Estimated by a model fitted to DFT

ML-r²SCAN+rVV10 run on Pnma Ca3SiO(100) on F-43m ZnSe(110) finished: W_sep = 1.3 J m⁻²
ML-r²SCAN+rVV10 run on protactinium nitride (100) grown on Mo3Ga(111) finished: W_sep = 3.6 J m⁻²
ML-r²SCAN+rVV10 run on chromium dioxide (110) grown on yttrium dihydride (111) finished: W_sep = 3.4 J m⁻²
ML-r²SCAN+rVV10 run on Fm-3m Co(111) on Pm-3m TiTc(100) finished: W_sep = 4.5 J m⁻²
ML-r²SCAN+rVV10 run on Ir(111) on V-ended SrVO3(001) (cubic perovskite structure) (remark: this method has passed no lab check, and failed one on pairs that react) finished: W_sep = 1.8 J m⁻²
ML-r²SCAN+rVV10 run on P4/nmm SnO(001) on Pm-3m TlBr(110) finished: W_sep = 0.3 J m⁻²
ML-r²SCAN+rVV10 run on tungsten disilicide (001) grown on tantalum ditelluride (20-1) finished: W_sep = 0.9 J m⁻²
ML-r²SCAN+rVV10 run on CaCd2P2(0001) grown on zinc diphosphide (001) finished: W_sep = 0.7 J m⁻²
ML-r²SCAN+rVV10 run on gallium phosphide (100) grown on barium tungstate (001) finished: W_sep = 0.8 J m⁻²
ML-r²SCAN+rVV10 run on ZrRu(100) grown on hafnium silicate (110) (remark: this method failed a lab check: work of separation) finished: W_sep = 2 J m⁻²
ML-r²SCAN+rVV10 run on P-3m1 SrZn2As2(0001) on Fm-3m Rb2Se(111) finished: W_sep = 0.4 J m⁻²
ML-r²SCAN+rVV10 run on CuAu(101) grown on platinum(111) finished: W_sep = 3.4 J m⁻²